Machine-learning estimates, not calculations

A nitrogen-for-oxygen substitution neighboring a niobium-for-yttrium substitution (N$_{\mathrm{O}}$–Nb$_{\mathrm{Y}}$) in cubic yttrium oxide (Ia$\bar{3}$) was studied in ML-HSE (remark: shallow levels aren't counted), where its transition level ε(0/-) measured down from the CBM equals 1 eV. Within ML-r²SCAN, vacancy-mediated indium diffusion on the nitrogen sublattice in WC-type tantalum nitride (P$\bar{6}$m2) is found to have a migration barrier of 5.43 eV. Silver on a lattice site neighboring a chromium interstitial defect (Ag$_{\mathrm{Si}}$–Cr$_{\mathrm{i}}$) in c-silicon was studied in ML-predicted HSE (remark: shallow levels aren't counted), where its transition level ε(0/-) measured from the VBM equals 0.89 eV. As on Ga's site next to Hf on Ga's site in zinc-blende GaAs (F-43m) was studied in ML-estimated HSE, where its E$_{bind}$ (positive means attraction) for As$_{\mathrm{Ga}}$[+] + Hf$_{\mathrm{Ga}}$[+] → (As$_{\mathrm{Ga}}$-Hf$_{\mathrm{Ga}}$)[2+] equals -0.2 eV. B on C's site next to interstitial Be in C (Fd-3m) was studied in ML-estimated HSE (remark: shallow levels aren't counted), where its transition level ε(+/0) measured from the VBM equals 0.2 eV. A germanium-for-gallium substitution neighboring a cobalt interstitial defect (Ge$_{\mathrm{Ga}}$–Co$_{\mathrm{i}}$) in hexagonal gallium nitride was studied in estimated HSE (remark: shallow levels aren't counted), where its transition level ε(2+/0) measured from the VBM equals 3.11 eV. Within ML-predicted r²SCAN, vacancy-mediated cadmium diffusion on the indium sublattice in bixbyite indium oxide (Ia$\bar{3}$) (charge state -4) is found to have a migration barrier of 2.14 eV. Within ML-estimated HSE, a phosphorus-for-tungsten substitution neighboring a zirconium-for-tungsten substitution (P$_{\mathrm{W}}$–Zr$_{\mathrm{W}}$) in 2H-tungsten diselenide is found to have an E$_{bind}$ (positive means attraction) for P$_{\mathrm{W}}$[+] + Zr$_{\mathrm{W}}$[-] → (P$_{\mathrm{W}}$-Zr$_{\mathrm{W}}$)[0] of 0.82 eV. Within ML-HSE, interstitial C next to interstitial F in zinc-blende ZnS (F-43m) is found to have an E$_{bind}$ (positive means attraction) for C$_{\mathrm{i}}$[2-] + F$_{\mathrm{i}}$[-] → (C$_{\mathrm{i}}$-F$_{\mathrm{i}}$)[3-] of -0.45 eV. Within ML-estimated HSE, a tin-for-hafnium substitution neighboring a native hafnium interstitial (Sn$_{\mathrm{Hf}}$–Hf$_{\mathrm{i}}$) in ferroelectric orthorhombic hafnium oxide is found to have an E$_{bind}$ (positive means attraction) for neutral pair from neutral constituents of 1.7 eV. Diffusion of interstitial calcium in cuprite cuprous oxide (Pn$\bar{3}$m) (charge state +2) was studied in ML-predicted HSE, where its migration barrier equals 0.3 eV. Within ML-estimated HSE, a barium-for-germanium substitution neighboring a lithium-for-germanium substitution (Ba$_{\mathrm{Ge}}$–Li$_{\mathrm{Ge}}$) in alpha-quartz germanium dioxide is found to have an E$_{bind}$ (positive means attraction) for neutral pair from neutral constituents of 4.03 eV. Within estimated HSE, Te on Ge's site next to a vacancy of Ge in diamond-cubic Ge (Fd-3m) is found to have an E$_{bind}$ (positive means attraction) for Te$_{\mathrm{Ge}}$[2+] + V$_{\mathrm{Ge}}$[2-] → (Te$_{\mathrm{Ge}}$-V$_{\mathrm{Ge}}$)[0] of 2.06 eV. Within surrogate HSE, W on Zr's site next to interstitial F in monoclinic ZrO2 (P21/c) is found to have an E$_{bind}$ (positive means attraction) for W$_{\mathrm{Zr}}$[+] + F$_{\mathrm{i}}$[-] → (W$_{\mathrm{Zr}}$-F$_{\mathrm{i}}$)[0] of 0.4 eV. Within ML-predicted r²SCAN, diffusion of interstitial boron in zincblende gallium antimonide (F$\bar{4}$3m) (charge state -1) is found to have a migration barrier of 0.71 eV. Within surrogate HSE, an aluminum-for-titanium substitution neighboring a lithium interstitial defect (Al$_{\mathrm{Ti}}$–Li$_{\mathrm{i}}$) in anatase titanium dioxide (I4$_1$/amd) (remark: shallow levels aren't counted) is found to have a transition level ε(+/0) measured from the VBM of 0.68 eV. Within surrogate r²SCAN, He migration by the interstitial mechanism in TiC (Fm-3m) (rock-salt) is found to have a migration barrier of 1.21 eV. Within ML-predicted HSE, a molybdenum-for-aluminum substitution neighboring a titanium-for-aluminum substitution (Mo$_{\mathrm{Al}}$–Ti$_{\mathrm{Al}}$) in w-aluminum nitride (remark: shallow levels aren't counted) is found to have a transition level ε(4+/3+) measured from the VBM of 0.34 eV. Diffusion of interstitial palladium in garnet YAG (Ia$\bar{3}$d) (charge state 0) was studied in ML-predicted r²SCAN, where its migration barrier equals 0.61 eV. Diffusion of interstitial tungsten in corundum alumina (R$\bar{3}$c) (charge state +4) was studied in ML-estimated r²SCAN, where its migration barrier equals 4.01 eV. An arsenic-for-silicon substitution neighboring an oxygen monovacancy (As$_{\mathrm{Si}}$–V$_{\mathrm{O}}$) in sinoite (disilicon dinitride oxide) was studied in estimated HSE, where its E$_{bind}$ (positive means attraction) for As$_{\mathrm{Si}}$[0] + V$_{\mathrm{O}}$[0] → (As$_{\mathrm{Si}}$-V$_{\mathrm{O}}$)[0] equals 2.2 eV. A silver-for-silicon substitution neighboring a nitrogen-for-oxygen substitution (Ag$_{\mathrm{Si}}$–N$_{\mathrm{O}}$) in quartz (silica) (P3$_2$21) was studied in ML-predicted HSE, where its E$_{bind}$ (positive means attraction) for n-type limit, E$_F$ = E$_c$ equals -2.14 eV. Within ML-estimated HSE, a platinum-for-silicon substitution neighboring an antimony-for-silicon substitution (Pt$_{\mathrm{Si}}$–Sb$_{\mathrm{Si}}$) in zincblende SiGe (F$\bar{4}$3m) (an ordered alloy) is found to have an E$_{bind}$ (positive means attraction) for p-type limit, E$_F$ = E$_v$ of -0.1 eV. An iodine-for-sulfur substitution neighboring a sulfur monovacancy (I$_{\mathrm{S}}$–V$_{\mathrm{S}}$) in 2H-molybdenum disulfide (P6$_3$/mmc) was studied in surrogate HSE (remark: shallow levels aren't counted), where its transition level ε(0/-) measured from the VBM equals 0.99 eV.